Crystal  Symmetry  Theory  Result
CoFe$_{2}$Sc$_{2}$O$_{7}$  P6$_{3}$mc, #186  ML-r2SCAN+U  estimated VBM–CBM gap 1.61 eV
Ag$_{3}$PaF$_{8}$  I4/mmm, #139  ML-r²SCAN  bulk modulus B$_{0}$ 70 GPa